Estimated by a model fitted to DFT

CuAu-I ordered InGaAs₂ (space group P4̄m2, No. 115), sodium-on-indium substitution paired with a chlorine interstitial, compositionally ordered alloy by ML-predicted HSE (remark: shallow levels aren't counted) => transition level above valence band (0/-1) 0.08 eV
zinc-blende SiGe, arsenic-on-germanium substitution paired with a lithium-on-silicon substitution, compositionally ordered alloy by ML-predicted HSE (remark: shallow levels aren't counted) => transition level above valence band (-1/-2) 0.58 eV
wurtzite AlN, missing nitrogen atom paired with a vanadium interstitial by surrogate HSE (remark: shallow levels aren't counted) => transition level above valence band (0/-1) 4.47 eV
c-In₂O₃, selenium-on-oxygen substitution paired with a lithium interstitial by ML-estimated HSE => binding energy (positive if they attract) (Se_O(+6) + Li_i(+1) → Se_O–Li_i(+7)) -1.56 eV
alpha-Al₂O₃ (space group R3̄c, No. 167), niobium-on-aluminum substitution paired with a lithium interstitial by ML-predicted HSE (remark: shallow levels aren't counted) => transition level below conduction band (-2/-3) 0.01 eV
o-HfO₂ (space group Pca2₁, No. 29), carbon-on-oxygen substitution paired with a lutetium-on-hafnium substitution by surrogate HSE => binding energy (positive if they attract) (C_O(-1) + Lu_Hf(-1) → C_O–Lu_Hf(-2)) -0.26 eV
HfZrO₄ (space group Pc, No. 7), gallium-on-hafnium substitution paired with a sulfur-on-oxygen substitution, compositionally ordered alloy by ML-HSE => binding energy (positive if they attract) (Ga_Hf(-1) + S_O(+6) → Ga_Hf–S_O(+5)) 3.08 eV
cubic GaAs, arsenic on the gallium site paired with a fluorine interstitial by estimated HSE => binding energy (positive if they attract) (As_Ga(+1) + F_i(-1) → As_Ga–F_i(0)) 0.48 eV
cubic AlAs, nitrogen-on-arsenic substitution paired with a tin-on-aluminum substitution by surrogate HSE => binding energy (positive if they attract) (N_As(0) + Sn_Al(+1) → N_As–Sn_Al(+1)) 0.06 eV
beta-Ga2O3 (space group C2/m), As on Ga's site next to Mn on Ga's site by ML-predicted HSE => binding energy (positive if they attract) (As_Ga(+1) + Mn_Ga(-1) → As_Ga–Mn_Ga(0)) 0.52 eV
alpha-SnO (space group P4/nmm), C on O's site next to K on Sn's site by ML-predicted HSE => binding energy (positive if they attract) (Fermi level at the conduction band's bottom) -0.12 eV
TiSi2 (space group Fddd), Re migration by the vacancy mechanism, C54, on Si's site, paired with a vacancy of Si by surrogate r²SCAN => migration barrier 1.77 eV
α-GaN, beryllium-on-gallium substitution paired with a nitrogen interstitial by surrogate HSE (remark: shallow levels aren't counted) => transition level above valence band (0/-1) 2.65 eV
Si2N2O (space group Cmc21), As on N's site next to K on Si's site by surrogate HSE => binding energy (positive if they attract) (As_N(0) + K_Si(-2) → As_N–K_Si(-2)) 1.89 eV
h-BN, carbon-on-boron substitution paired with a cadmium-on-boron substitution by estimated HSE (remark: shallow levels aren't counted) => transition level above valence band (0/-1) 4.83 eV
2H-WS2 (space group P63/mmc), Mo on W's site next to interstitial Be by estimated HSE => binding energy (positive if they attract) (Mo_W(0) + Be_i(0) → Mo_W–Be_i(0)) -0.04 eV
ZrO₂ (space group P2₁/c, No. 14), migration of the vanadium interstitial, monoclinic, q=+3 by ML-HSE => migration barrier 2.32 eV
NiSi (space group Pnma, No. 62), vacancy-mediated beryllium diffusion on the silicon sublattice, orthorhombic by ML-r²SCAN => migration barrier 1.29 eV
cubic BAs, missing arsenic atom paired with a chlorine interstitial by estimated HSE => binding energy (positive if they attract) (between neutral defects) 3.67 eV
InGaZnO₄ (space group P2/m, No. 10), beryllium interstitial paired with a fluorine interstitial, compositionally ordered alloy by estimated HSE => binding energy (positive if they attract) (between neutral defects) 3.36 eV
SnO₂ (space group P4₂/mnm, No. 136), migration of the potassium interstitial, rutile, q=+1 by ML-r²SCAN => migration barrier 0.5 eV
zinc-blende GaSb, lanthanum-on-gallium substitution paired with a hydrogen interstitial by surrogate HSE => binding energy (positive if they attract) (La_Ga(0) + H_i(-1) → La_Ga–H_i(-1)) 0.27 eV
2H-MoS₂, titanium-on-molybdenum substitution paired with a chlorine interstitial by estimated HSE (remark: shallow levels aren't counted) => transition level above valence band (0/-1) 0.23 eV
c-Si, substitutional indium impurity paired with a substitutional oxygen impurity by ML-estimated HSE => binding energy (positive if they attract) (In_Si(-1) + O_Si(+2) → In_Si–O_Si(+1)) 2.22 eV
C (space group Fd3̄m, No. 227), substitutional boron impurity paired with a substitutional iron impurity by ML-HSE (remark: shallow levels aren't counted) => transition level above valence band (+1/0) 1.69 eV
4H-SiC, beryllium-on-carbon substitution paired with a magnesium-on-silicon substitution by surrogate HSE => binding energy (positive if they attract) (Be_C(-1) + Mg_Si(-2) → Be_C–Mg_Si(-3)) -0.77 eV
anatase TiO₂, nickel-on-titanium substitution paired with a scandium-on-titanium substitution by ML-predicted HSE => binding energy (positive if they attract) (Ni_Ti(0) + Sc_Ti(0) → Ni_Ti–Sc_Ti(0)) 0.4 eV
α-quartz SiO₂ (space group P3₂21, No. 154), yttrium-on-silicon substitution paired with a lithium interstitial by ML-HSE => binding energy (positive if they attract) (between neutral defects) 7.01 eV
wurtzite ZnO (space group P6₃mc, No. 186), niobium-on-zinc substitution paired with a zinc interstitial by estimated HSE (remark: shallow levels aren't counted) => transition level above valence band (+5/+4) 0.86 eV
2H-WSe₂ (space group P6₃/mmc, No. 194), germanium-on-tungsten substitution paired with a fluorine interstitial by surrogate HSE => binding energy (positive if they attract) (Ge_W(-1) + F_i(-1) → Ge_W–F_i(-2)) -0.36 eV
periclase (MgO), phosphorus-on-oxygen substitution paired with a missing magnesium atom by ML-HSE (remark: shallow levels aren't counted) => transition level below conduction band (+5/+3) 5.98 eV
cubic InP (space group F4̄3m, No. 216), niobium-on-indium substitution paired with an iron interstitial by ML-HSE (remark: shallow levels aren't counted) => transition level above valence band (+3/+2) 0.11 eV